Crystal & Space group & Theory & Result \\
\hline
ordered HgSe$_{0.75}$S$_{0.25}$ & I$\bar{4}$c2 & ML-r2SCAN+rVV10 shifted to the HSE06 gap & direct absorption at 589 nm 18 per μm \\
Fr1 H6 Li3 Mn1 & R$\bar{3}$m & ML-r2SCAN shifted to the HSE06 gap & onset of direct absorption at 10 per μm 4.5 eV \\
Ba1 Fe4 Mo3 O12 & C2 & ML-r2SCAN+U & density 5.9 g/cm³ \\
Bi2 Cu3 Ni3 Se8 & I$\bar{4}$2m & ML-r2SCAN+rVV10 & resistivity times mean free path 43 ×10⁻¹⁶ Ω m² \\
Hf3 Pd4 Sb4 & I$\bar{4}$2m & ML-DFT-r2SCAN & elastic constant (C44) 56 GPa \\
Al1 In1 Ni1 O6 Ti1 & R3 & ML-r2SCAN+U & highest longitudinal phonon frequency at gamma 769 cm-1 \\
Fr2 Hf2 O11 Sr1 Ta2 & I4/mmm & ML-r2SCAN shifted to the HSE06 gap & estimated onset above band gap 0.81 eV \\
Hg1 Ni2 Sc3 & P4/mmm & ML-DFT-r2SCAN & interband ε2 (1 eV) 14 \\
Mn12 Rh1 V8 W3 & Aem2 & ML-DFT-r2SCAN & resistivity times mean free path along worst axis 33 ×10⁻¹⁶ Ω m² \\
C16H16PO2Ru & C2/m & ML-r2SCAN+rVV10 shifted to the HSE06 gap & efficiency of an ideal solar cell 0.5 μm thick by direct absorption 1 % \\
Gd2 Se1 Te2 & R$\bar{3}$m & ML-DFT-r2SCAN & hole polaron binding 25 meV \\
F4 Zr1 & I4$_1$/amd & ML-DFT-r2SCAN & electron mass (in the ab plane) 4 m_e \\